Formula & Method & Remark & Result \\
\hline
γ-Mg$_{2}$GeO$_{4}$(110) grown on orthorhombic InGaN$_{2}$(110) [wurtzite (10-10)] & ML-r²SCAN+rVV10 with HSE06 band edges & - & valence-band edge of Mg$_{2}$GeO$_{4}$ above that of InGaN$_{2}$ -2.11 eV \\
tetragonal Pr$_{2}$O$_{2}$Te(101) grown on cubic BaSnO$_{3}$(110) & ML-r²SCAN+rVV10 with HSE06 band edges & 4f levels left out & valence-band edge of Pr$_{2}$O$_{2}$Te above that of BaSnO$_{3}$ 2.80 eV \\
Pnma MoO3(100) on P63/mmc SrCuAs(10-10) & ML-r²SCAN+rVV10 with HSE06 band edges & - & valence-band edge of MoO$_{3}$ above that of SrCuAs -3.12 eV \\
monoclinic NdS$_{2}$(100) grown on tetragonal BaTiO$_{3}$(110), coincidence cell 2 & ML-r²SCAN+rVV10 with HSE06 band edges & 4f levels left out & valence-band edge of NdS$_{2}$ above that of BaTiO$_{3}$ 2.23 eV \\
Fm-3m MgS(100) on P-3m1 ZrSe2(0001), fit 2 & ML-r²SCAN+rVV10 with HSE06 band edges & - & valence-band edge of MgS above that of ZrSe$_{2}$ -0.11 eV \\
cubic AlP(110) grown on cubic CaF$_{2}$(111) & ML-r²SCAN+rVV10 with HSE06 band edges & - & valence-band edge of AlP above that of CaF$_{2}$ 5.46 eV \\
InSe(0001) (P6$_{3}$/mmc) grown on rhombohedral MgB$_{9}$N(10$\bar{1}$1) & ML-r²SCAN+rVV10 with HSE06 band edges & - & valence-band edge of InSe above that of MgB$_{9}$N -0.01 eV \\
Pbca ZnAs(100) on F-43m GaSb(111)A & ML-r²SCAN+rVV10 with HSE06 band edges & - & valence-band edge of ZnAs above that of GaSb -0.29 eV \\